Surrogate-model predictions

Task: estimate the surrogate r2SCAN+rVV10 result for Sb(0001) on TiO2-ended SrTiO3(001) (cubic perovskite structure) (remark: this method failed a lab check: a work of adhesion's change between two substrates).
Answer: separation work 0.36 J/m²